Estimates for ideal, clean interfaces

| compound | method | remark | result |
|---|---|---|---|
| film of Cu(111) on Bi2O3(−101) (bismite structure) | ML-r2SCAN+rVV10 | this method failed a lab check: a work of adhesion's change between two substrates | work of interfacial separation per unit area 0.87 J/m^2 |
| P4/nmm LaSF(001)/F-43m TiNiSn(100) stack | ML-r2SCAN+rVV10 | - | interface separation energy 2.13 J/m^2 |
| Cmcm TaB(111) on P21/c MoO2(10-1) | ML-r2SCAN+rVV10 | - | interface separation energy 2.93 J/m^2 |
| R-3m RbTmO2(0001)/Immm Li2PdO2(011) stack | ML-r2SCAN+rVV10 | - | interface separation energy 0.37 J/m^2 |
| P6_3/mmc Ta2AlC(0001)/Pnma Ir2Si(010) stack | ML-r2SCAN+rVV10 | - | interface separation energy 6.06 J/m^2 |
| P-3m1 Ag2F(10-10)/Pmmm KAuO2(010) stack | ML-r2SCAN+rVV10 | this method failed a lab check: work of separation | interface separation energy 0.63 J/m^2 |
| Sr(001) on ZrSiO4(100) (zircon structure) | ML-r2SCAN+rVV10 | this method failed a lab check: a work of adhesion's change between two substrates | work of interfacial separation per unit area 1 J/m^2 |
| Fm-3m Cu(110)/P2_13 PtAl(100) stack | ML-r2SCAN+rVV10 | - | interface separation energy 3.04 J/m^2 |